Machine-learning estimates, not calculations

According to surrogate r2SCAN+rVV10, P6/mmm SrAg5(11-21) on I4/mcm W5Si3(101) has a work per unit area to separate the interface into two free surfaces of 2.7 J/m².
According to surrogate r2SCAN+rVV10, P4/mmm TiAl(110) on Cmcm YSi(111) has a work per unit area to separate the interface into two free surfaces of 2.3 J/m².
According to surrogate r2SCAN+rVV10, W(110)/VB(111) (remark: this method has passed no lab check, and failed one on pairs that react) has a reversible work per unit area to separate the interface into two free surfaces of 5.5 J/m².
At the surrogate r2SCAN+rVV10 level, Ga(010)/ZnWO4(010) (remark: this method failed a lab check: a work of adhesion's change between two substrates) shows a reversible work per unit area to separate the interface into two free surfaces of 0.5 J/m².
According to surrogate r2SCAN+rVV10, MnPd(110) on a Nd(0001) substrate has a work per unit area to separate the interface into two free surfaces of 2.6 J/m².
According to surrogate r2SCAN+rVV10, Cr3C2(001) on a LaMg2(100) substrate has a work per unit area to separate the interface into two free surfaces of 2.7 J/m².
At the surrogate r2SCAN+rVV10 level, Imm2 Cu2SnTe3(101) on P63mc ZnS(10-10) [4H polytype] (remark: this method failed a lab check: work of separation) shows a work per unit area to separate the interface into two free surfaces of 0.5 J/m².
According to surrogate r2SCAN+rVV10, LaMg(100) on a TaMoN(001) substrate has a work per unit area to separate the interface into two free surfaces of 1.8 J/m².
According to surrogate r2SCAN+rVV10, Ba3MgNb2O9(01-11) on an AlGaAs2(001) [zincblende (100)] substrate has a work per unit area to separate the interface into two free surfaces of 1.2 J/m².
At the surrogate r2SCAN+rVV10 level, Ta3B2(111) on a Co2Si(101) substrate shows a work per unit area to separate the interface into two free surfaces of 5.4 J/m².
According to surrogate r2SCAN+rVV10, orthorhombic SrZrO3(010) on a ZnSe(100) substrate has a work per unit area to separate the interface into two free surfaces of 1.2 J/m².
According to surrogate r2SCAN+rVV10, Pd2Si(0001) on a Cu3Ge(001) substrate has a work per unit area to separate the interface into two free surfaces of 2.5 J/m².